Estimated by a model fitted to DFT

ML-r2SCAN+rVV10 predicts that cubic HfW2(111) grown on fcc Cu(100) has an interfacial work of separation of 4.2 J m⁻².
ML-r2SCAN+rVV10 predicts that ZrSi2-type HfGe2(010) grown on cubic LaCd(100) has an interfacial work of separation of 3.1 J m⁻².
ML-r2SCAN+rVV10 predicts that cubic YIr2(110) grown on tetragonal MoO2(100) has an interfacial work of separation of 2.7 J m⁻².
ML-r2SCAN+rVV10 gives Sc(0001)/Al-terminated V2AlC(0001) (remark: this method has passed no lab check, and failed one on pairs that react) an interfacial work of separation of 3.2 J m⁻².
ML-r2SCAN+rVV10 gives tetragonal Ti4O5(101) grown on cubic HfRu(100) an interfacial work of separation of 4.5 J m⁻².
ML-r2SCAN+rVV10 gives cubic Sr3SnO(110) grown on half-Heusler LiAlGe(110) (remark: this method failed a lab check: work of separation) an interfacial work of separation of 0.8 J m⁻².
ML-r2SCAN+rVV10 predicts that Sr(111)/TiSi(210) (remark: this method has passed no lab check, and failed one on pairs that react) has an interfacial work of separation of 1.7 J m⁻².
ML-r2SCAN+rVV10 predicts that CuAu(101) on Hf-ended SrHfO3(010) (orthorhombic perovskite structure) (remark: this method failed a lab check: a work of adhesion's change between two substrates) has an interfacial work of separation of 1.1 J m⁻².